ML estimates for known or invented materials

Calculations on Li₂GeTe₃ in Imm2, #44 with ML-r2SCAN+rVV10 yield a formation energy per atom of -0.6 eV per atom. With ML-r2SCAN+rVV10, we obtain for a neutral Ba vacancy in Ba4P2Se in Fd-3m (Ba-rich) an energy of formation of 4.6 eV. With ML-r2SCAN meta-GGA, we obtain for non-crystalline Al₀.₄₂Si₀.₃₂Sr₀.₂₆O₁.₅₃ (remark: a learned potential made the glass) a predicted bandgap energy with band tails included of 4.2 eV. Calculations on the WSi₂(110)–single-layer WSe₂ interface with ML-r2SCAN+rVV10 yield an unrelaxed work of adhesion of 0.7 J/m^2. With ML-r2SCAN+D3, we obtain for non-crystalline Se₀.₆₈Ga₀.₁₉Te₀.₁₃ (remark: a learned potential made the glass) a predicted electronic gap not counting tail states of 1.2 eV. Calculations on Sr₁₁Mn₄Cl₁₆ in C2, #5 with ML-r2SCAN+U yield a rigidity modulus of 13 GPa. Calculations on Ti(0001) on ZrO2(110) (polar orthorhombic hafnia structure) with ML-r2SCAN+rVV10 (remark: this method failed a lab check) yield an ideal work of separation (W_sep) of 2.8 J/m^2. With ML-r2SCAN meta-GGA, we obtain for Mg₃Sn₂Ga₄ in C2/m, #12 a bulk modulus of 51 GPa. Calculations on Pt(111) on Mo2C(111) (ζ-Fe2N structure) with ML-r2SCAN+rVV10 (remark: this method failed a lab check) yield an ideal work of separation (W_sep) of 4.1 J/m^2. Calculations on SrCu₂BiP in I4mm, #107 with ML-r2SCAN meta-GGA yield a formation energy per atom of -0.5 eV per atom. With ML-HSE06 hybrid DFT, we obtain for Al₂MoO₆ in I4₁/acd, #142 a predicted band gap of 2.9 eV. With ML-r2SCAN+rVV10 with HSE06 band edges, we obtain for P4/mmm MnPt(101) on P21/m ZrSe3(001) (remark: this method failed a lab check) an E_c − E_F at the interface of 0.1 eV. Calculations on AlGaSb₂(110) contacted by TaN with ML-r2SCAN meta-GGA yield a specific interfacial energy of -0.4 J/m^2. With ML-r2SCAN meta-GGA, we obtain for the (101̄2) face of InTiWN₂ in P3m1, #156 a work function Φ of 3.8 eV. Calculations on β-Ga₂O₃(100) contacted by Li with ML-r2SCAN meta-GGA yield a specific interfacial energy of -6.2 J/m^2. With an ML model of the study of a defect (r2SCAN, against HSE06's band edges, with one trapped carrier's self-interaction removed), we obtain for copper at the germanium position (Cu_Ge) in olivine Mg₂GeO₄ (remark: further charges may be stable) a defect formation enthalpy at mid-gap E_F under the growth conditions most favourable to the defect of 2.4 eV.